Surrogate-model predictions

{"formula": "baddeleyite-type HfO2", "case": "nearest-neighbour pair of Mo at a site normally held by Hf and F on the O sublattice", "xc": "ML-estimated HSE06", "remark": "shallow levels aren't counted", "transition level above valence band (+1/0) [eV]": 4.18}
{"formula": "sapphire (Al2O3)", "case": "Be_Al substitution next to Zn replacing an Al atom", "xc": "ML-estimated HSE06", "remark": "shallow levels aren't counted", "-1/-2 charge-state transition energy above the VBM [eV]": 1.85}
{"formula": "4H-SiC", "case": "nearest-neighbor pair of O in place of one C atom and Cu substituting for C", "xc": "ML-predicted HSE06", "remark": "shallow levels aren't counted", "thermodynamic +2/+1 level above the valence band [eV]": 0.45}
{"formula": "diamond cubic Si", "case": "Ge_Si-Sc_Si complex", "xc": "estimated HSE06", "remark": "shallow levels aren't counted", "0/-1 thermodynamic level (from VBM) [eV]": 0.32}